Surrogate-model predictions for known or invented materials (not simulated directly).

According to ML-r²SCAN, Ti5Cr in Cmmm has an estimated band gap of 0.00 eV.

According to ML-r²SCAN, Ca2Ir2Zn3 in C2/m, #12 has an estimated band gap of 0.00 eV.

According to ML-r²SCAN, MgNi3Ga2 in P-3m1 has an estimated band gap of 0.00 eV.

According to ML-r2SCAN+rVV10, In2TeS2 in Cc has an estimated band gap of 1.44 eV.

At the ML-r2SCAN+rVV10 level, CsRbKAuPb3Sn in P21/m, #11 shows an estimated band gap of 0.71 eV.

According to ML-r2SCAN+U+rVV10, CsRb3Fe4Br12 in P321, #150 has an estimated band gap of 2.52 eV.

According to ML-r2SCAN+rVV10, FeSn2Os2W in F-43m, #216 has an estimated band gap of 0.00 eV.

At the ML-r²SCAN level, Sr2Mn4AuSb3 in P-4m2 shows an estimated band gap of 0.06 eV.

According to ML-r²SCAN, Mg2AgGa9 in R3, #146 has an estimated band gap of 0.00 eV.

According to ML-r2SCAN+rVV10, Hf3MoN5 in P-1, #2 has an estimated band gap of 0.00 eV.

At the ML-r²SCAN level, Zn5Ga6Ag2Pt4 in C2/m, #12 shows an estimated band gap of 0.00 eV.

According to ML-r²SCAN, Pt6InGa in P4/mmm, #123 has an estimated band gap of 0.00 eV.

According to ML-r²SCAN, CaSrRh4 in F-43m, #216 has an estimated band gap of 0.00 eV.

At the ML-r²SCAN level, CuIn3Sn in C2/m shows an estimated band gap of 0.00 eV.

According to ML-r²SCAN, Hf2V3Rh3 in Immm, #71 has an estimated band gap of 0.00 eV.

According to ML-r²SCAN, Na2Li6CeSi6O18 in P212121, #19 has an estimated band gap of 2.22 eV.

According to ML-r2SCAN+rVV10, C10H9ClBr4S in P-1 has an estimated band gap of 3.04 eV.

At the ML-r²SCAN level, Ti8N7 in Fmm2, #42 shows an estimated band gap of 0.00 eV.

At the ML-r2SCAN+rVV10 level, RbGa2Ge in I4/mmm shows an estimated band gap of 0.00 eV.

At the ML-r²SCAN level, CrNi2Rh6 in C2/m shows an estimated band gap of 0.00 eV.

At the ML-r2SCAN+rVV10 level, SrAu2Sn2 in I4/mmm, #139 shows an estimated band gap of 0.00 eV.

At the ML-r²SCAN level, Sn2Ti4Tl3C3 in C2/c, #15 shows an estimated band gap of 0.00 eV.

According to ML-r²SCAN, CuNbSe3 in Cmcm, #63 has an estimated band gap of 0.00 eV.

According to ML-r²SCAN, Cs5Ni2Se4S5 in P-3m1 has an estimated band gap of 0.37 eV.